Within ML-r²SCAN+rVV10, against HSE06's band edges, Cl in an interstitial position in tin(IV) carbonate in R$\bar{3}$, #148 is found to have a depth of the deepest CTL from the closest band edge of 2.19 eV.